Estimates for ideal, clean interfaces

{"compound": "I-42d CuInSe₂ (110) with a P2₁/c Pt₅Se₄ (001) overlayer", "method": "surrogate r²SCAN+rVV10", "remark": "this method failed a lab check: work of separation", "interface separation energy [J m⁻²]": 0.64}